Estimates for ideal, clean interfaces

## Rh(111)/CaMg₂N₂(0001)
surrogate r²SCAN+rVV10 results
remark: this method failed a lab check: work of separation
interface separation energy: 1.92 J m⁻²